These calculated values have been blurred a little, so none is exact.

We consider β-Al0.25Ga1.75O3/β-Al1.5In0.5O3 on β-Ga2O3(001) (remark: this method failed a lab check: barrier for holes), for which the approximate dielectric-dependent hybrid + spin-orbit coupling valence band offset E_v(β-Al₀.₂₅Ga₁.₇₅O₃) − E_v(β-Al₁.₅In₀.₅O₃) is about 0.1 eV.
Property: metastable trap level E_t − E_v (-5/-6); system: the B-Li pair (B_Be–Li_Be) in α-beryllia (remark: B_Be–Li_Be(-6) can rearrange into a lower defect; some electrons of B_Be–Li_Be(-6) may be the host's own; B_Be–Li_Be(-6) may not be converged); approximate r²SCAN value: about 8.6 eV.
In approximate r²SCAN, the E_rel (lowest found at r = 3.15 Å, q = +2, zero at the nearest pair) associated with P on C's site next to vanadium (V, which isn't a vacancy) on Si's site in 4H-SiC (P63mc) is 0.78 eV.
Note on B interstitial migration in cobalt disilicide (#225, fluorite-type) (remark: The final single points moved r2SCAN's barrier by -0.30 eV, so it depends on the k-points, or on which electronic state a run finds; In r2SCAN a form with the displaced host atom further from the guest, or the host further rearranged, lies up to 0.7 eV below the lowest compact form): E_m (3D) with approximate r²SCAN is 1.5 eV.
In the approximate r²SCAN description of migration of the Mo_Ta–V_Ta pair in tantalum metal (#229, bcc), the E_f^vac is 2.69 eV.
Within approximate r2SCAN (Ansatz, on a learned potential's structure, coarse mesh), the grain boundary segregation energy per defect for the second variant of the (213̄0) grain boundary in ruthenium with carbon occupying interstice 1 comes to about -1.23 eV.
